Machine-learning estimates (not simulated directly)

Task: estimate the ML-r²SCAN+rVV10 result for trigonal CdAs2O6(10-11) grown on hexagonal MoTe2(0001) (remark: this method failed a lab check).
Answer: W_sep 0.38 J/m²

Q: What does ML-r²SCAN+rVV10 give for fluorite-type PtIn2(111) grown on cubic InP(100) (remark: this method failed a lab check)?
A: The W_sep is 1.44 J/m².

Task: estimate the ML-r²SCAN+rVV10 result for Pm-3n Nb3Te(111) on P4/nmm LaOF(100), fit 3 (remark: this method failed a lab check).
Answer: W_sep 1.66 J/m²

Q: What does ML-r²SCAN+rVV10 give for P-3m1 MgBr2(0001) on Cmc21 Ge2ON2(110) (remark: this method failed a lab check)?
A: The W_sep is 0.21 J/m².

Q: What does ML-r²SCAN+rVV10 give for hexagonal ZnO(0001)B grown on orthorhombic Ca2SiO4(010) (remark: this method failed a lab check)?
A: The W_sep is 1.76 J/m².

Task: estimate the ML-r²SCAN+rVV10 result for Pm-3m KMgH3(110) on P21/c ZrO2(110) (remark: this method failed a lab check).
Answer: W_sep 1.38 J/m²

Q: What does ML-r²SCAN+rVV10 give for CsCl-type YbIn(110) grown on fcc Cu(100), coincidence cell 2 (remark: this method failed a lab check)?
A: The W_sep is 2.50 J/m².

Task: estimate the ML-r²SCAN+rVV10 result for fcc Pd(111) grown on cubic Sc3InN(100) (remark: this method failed a lab check).
Answer: W_sep 4.15 J/m²